ML-r2SCAN+U predicts that the calcium protactinium osmium fluoride Ca₃PaOs₂F₁₅ (space group Cmcm, orthorhombic) has a distance to the next valence band of its spin of 0.003 eV.
ML-r2SCAN+U+rVV10 predicts that the lanthanum nickel manganese oxide La₄NiMn₃O₁₂ (space group R3̄, rhombohedral) has a distance to the next valence band of its spin of 0.245 eV.
ML-r2SCAN+U+rVV10 gives CrCl2F (space group Immm) a distance to the next valence band of its spin of 0.283 eV.
ML-r2SCAN+U predicts that the tin cobalt vanadium oxide SnCoV₄O₁₂ (space group P1, triclinic) has a distance to the next valence band of its spin of 0.199 eV.
ML-r2SCAN+U predicts that Sr₂FeSi₂O₇ (space group P2₁2₁2, orthorhombic) has a distance to the next valence band of its spin of 0.020 eV.
ML-r2SCAN+U gives Y4ZrCu3SbO12 (space group P4bm) a distance to the next valence band of its spin of 0.006 eV.
ML-r2SCAN+rVV10 predicts that the barium strontium cobalt sulfide BaSrCoS₃ (space group R3̄m, rhombohedral) has a distance to the next valence band of its spin of 0.088 eV.
ML-DFT-r2SCAN predicts that the manganese aluminum chromium selenide Mn₂AlCr₃Se₈ (space group R3̄m, rhombohedral) has a distance to the next valence band of its spin of 0.000 eV.
ML-DFT-r2SCAN predicts that NaEuSiO₄ (space group Pnma, orthorhombic) has a distance to the next valence band of its spin of 0.002 eV.
ML-r2SCAN+U gives Sr4HfV2WO17 (space group Cc) a distance to the next valence band of its spin of 0.007 eV.
ML-DFT-r2SCAN predicts that LiCeP₂S₆ (space group P1̄, triclinic) has a distance to the next valence band of its spin of 0.074 eV.
ML-r2SCAN+U gives Fe2AlCrO6 (space group R3) a distance to the next valence band of its spin of 0.027 eV.